Surrogate-model predictions

{"formula": "Pm-3n Nb3Pt(110)/P4/mbm Hf3Ge2(110) interface", "xc": "estimated r2SCAN+rVV10", "interfacial work of separation [J/m2]": 4.63}
{"formula": "I-42m Cu2CdSnS4(103) on R-3 La4Ti3O12(0001)", "xc": "estimated r2SCAN+rVV10", "interfacial work of separation [J/m2]": 0.72}
{"formula": "I4/mmm HfH2(101)/P6_3mc ZnO(10-10) interface", "xc": "estimated r2SCAN+rVV10", "remark": "this method failed a lab check: work of separation", "interfacial work of separation [J/m2]": 2.07}
{"formula": "Pm-3m CsCl(110)/Pbca PdSe2(001) interface", "xc": "estimated r2SCAN+rVV10", "interfacial work of separation [J/m2]": 0.32}
{"formula": "I-42d ZnCN2(100) on R-3m RbHoO2(0001)", "xc": "estimated r2SCAN+rVV10", "interfacial work of separation [J/m2]": 0.54}
{"formula": "Pt(111) deposited on scheelite-structured LiYF4(112)", "xc": "estimated r2SCAN+rVV10", "remark": "this method failed a lab check: a work of adhesion's change between two substrates", "interfacial work of separation [J/m2]": 0.52}
{"formula": "Pm-3m Na3OCl(100)/I4/mmm Ba2PbO4(001) interface", "xc": "estimated r2SCAN+rVV10", "interfacial work of separation [J/m2]": 1.17}
{"formula": "Immm Nb3B4(001)/Pm-3m Ca3BiN(100) interface", "xc": "estimated r2SCAN+rVV10", "remark": "this method failed a lab check: work of separation", "interfacial work of separation [J/m2]": 1.58}
{"formula": "Pm-3m SrMg(110)/Pm-3m YbIn(110) interface", "xc": "estimated r2SCAN+rVV10", "interfacial work of separation [J/m2]": 1.35}
{"formula": "Pm-3m ThTe(110) on I-42d CuInS2(110)", "xc": "estimated r2SCAN+rVV10", "remark": "this method failed a lab check: work of separation", "interfacial work of separation [J/m2]": 1.76}
{"formula": "R-3m Ge4As2Te7(0001)/Fm-3m ZrO2(111) interface", "xc": "estimated r2SCAN+rVV10", "interfacial work of separation [J/m2]": 0.29}
{"formula": "I4/mmm ZrAl3(001)/P-3m1 La2O2S(01-11) interface", "xc": "estimated r2SCAN+rVV10", "remark": "this method failed a lab check: work of separation", "interfacial work of separation [J/m2]": 1.23}
{"formula": "F-43m CdS(111)A/R-3m RbErS2(0001) interface", "xc": "estimated r2SCAN+rVV10", "interfacial work of separation [J/m2]": 0.32}
{"formula": "I4/mcm CuAl2(110) on I4/mmm VNi3(001)", "xc": "estimated r2SCAN+rVV10", "interfacial work of separation [J/m2]": 4.29}
{"formula": "Cmcm ScSi(010)/P2_1/m Ir4Si5(100) interface", "xc": "estimated r2SCAN+rVV10", "interfacial work of separation [J/m2]": 2.49}
{"formula": "Pnma Ni2Si(100)/F-43m BeSe(100) interface", "xc": "estimated r2SCAN+rVV10", "remark": "this method failed a lab check: work of separation", "interfacial work of separation [J/m2]": 1.9}